{"formula": "orthorhombic SnCdSe₃", "sg": "No. 62", "xc": "ML-DFT (r2SCAN)", "Eb (hole polaron) [meV]": 28}